Estimates, from a fitted model

For each compound: ML-estimated bulk modulus [GPa]; ML-estimated volume per atom [Å³]; ML-estimated heat conductivity [W/mK]; ML-estimated enthalpy of formation [eV/atom]
Bi2TeI0.6Br0.4 is 35.6, 36, 0.52, -0.32
FePt1.95Co0.05 is 238, 14.2, 42.0, -0.23
Ta0.52Nb0.48C0.98 is 322, 11.0, 51, -0.75
Li(FeP3)4 is 145, 13.6, 10.0, -0.46
PbBiS2I7Sb2 is 18.2, 36, 0.335, -0.40
PdC2 is 136, 11.0, 35.7, 0.34
H4InN3 (P6_3/mmc) is 28.4, 9.6, 6.4, -0.02
FeZrP is 168, 14.1, 8.9, -1.11
FeNaH4Cl3O2 is 25.0, 14.1, 1.41, -1.27
Ir0.23Ru0.77 is 322, 13.7, 87, -0.02
Gd2Te2O7 is 90, 14.8, 1.82, -2.46
PdMoO4 is 58, 13.6, 6.1, -1.49
Ca2Cu2NiS2O2 is 77, 14.4, 2.36, -1.61
Au2Fe is 152, 15.6, 34.8, 0.03
Cu2SiH2Se5 is 39.3, 19.8, 1.32, -0.29
VEu3Sb3O is 46.4, 26, 1.37, -1.47
EuTeO2 is 76, 17.9, 3.59, -2.39
Cr2Nb2O7 is 176, 10.8, 3.73, -2.64
TiCa2GeO6 (Fm-3m) is 178, 10.7, 4.39, -3.03
Y12Se is 44.2, 32, 2.46, -0.35
Au3Bi (R-3) is 111, 19.8, 25.7, 0.04
Co2ZrGe2 (I4/mmm) is 158, 14.6, 29.9, -0.57
Ga3Ge2 (Fdd2) is 65, 20, 13.5, -0.04
Sr3Al2Ge3O12 is 141, 12.0, 4.13, -2.90
PbSn6Re2Gd6O27 is 158, 13.1, 2.46, -2.60
MgGeP2 is 71, 22, 21.5, -0.41
Sc3Nd5O12 is 163, 13.7, 2.77, -3.87
Ti0.95Ir0.05C0.96 is 247, 10.5, 32.4, -0.95
Nd0.9Eu0.1 is 28.6, 36, 7.3, -0.04
TaIr0.196C0.784 (Fm-3m) is 307, 12.2, 19.4, -0.64
VK2SiO5 is 62, 14.4, 2.21, -2.68
ZnBi2Se4 is 37.7, 27, 0.78, -0.45